ML estimates for possibly hypothetical materials

We ran ML-r2SCAN+rVV10 on Fm-3m Au(111) on Pm-3m KHgF3(100) (remark: this method failed a lab check) and found that its interfacial work of separation is 1.05 J m⁻².